Machine-learning estimates, not calculations

Calculations on gallium substituting for aluminum adjacent to gallium substituting for lanthanum (Ga_{Al}–Ga_{La}) in rhombohedral LAO with ML-DFT-HSE06 yield a binding energy (positive if they attract) (Ga_Al(0) + Ga_La(+1) → Ga_Al–Ga_La(+1)) of 0.13 eV.